crystal & functional & remark & n-SBH [eV] \\
\hline
rutile-type IrO$_2$ (100)/TiO$_2$ (100) [P4$_2$/mnm] & ML-r2SCAN+rVV10 with HSE06 band edges & this method failed a lab check & 1.24 \\
monoclinic NbTe$_2$ (20$\bar{1}$)/trigonal TiTe$_2$ (0001) & ML-r2SCAN+rVV10 with HSE06 band edges & this method failed a lab check & 0.41 \\
fcc Cu (110)/tetragonal CdAs$_2$ (110) & ML-r2SCAN+rVV10 with HSE06 band edges & this method failed a lab check & 0.15 \\
hexagonal NbN (10$\bar{1}$1)/hexagonal InN (10$\bar{1}$0) & ML-r2SCAN+rVV10 with HSE06 band edges & this method failed a lab check & -0.88 \\
Fm-3m Al(110) on Pm-3m CsBr(110), fit 3 & ML-r2SCAN+rVV10 with HSE06 band edges & this method failed a lab check & 2.22 \\
α-Al (110)/monoclinic HgCdO$_2$ (010) & ML-r2SCAN+rVV10 with HSE06 band edges & this method failed a lab check & -0.11 \\
Im-3m Li(110) on P213 ZrOS(110) & ML-r2SCAN+rVV10 with HSE06 band edges & this method failed a lab check & 0.46 \\
hexagonal close-packed Os (10$\bar{1}$0)/tetragonal Sr$_2$TiO$_4$ (001) & ML-r2SCAN+rVV10 with HSE06 band edges & this method failed a lab check & 0.21 \\
Ag(100) (Fm-3m) on top of Rb2PtCl6(110) (Fm-3m) & ML-r2SCAN+rVV10 with HSE06 band edges & this method failed a lab check & 0.46 \\
hexagonal Mg (10$\bar{1}$1)/cubic Sc$_2$O$_3$ (110) & ML-r2SCAN+rVV10 with HSE06 band edges & this method failed a lab check & 1.10 \\
cubic BaNbO$_3$ (100)/monoclinic Gd$_3$BiO$_3$ (100) & ML-r2SCAN+rVV10 with HSE06 band edges & this method failed a lab check; 4f levels left out & 0.88 \\
hexagonal LiPd (10$\bar{1}$0)/pyrochlore Gd$_2$Sn$_2$O$_7$ (110) & ML-r2SCAN+rVV10 with HSE06 band edges & this method failed a lab check; 4f levels left out & 1.26 \\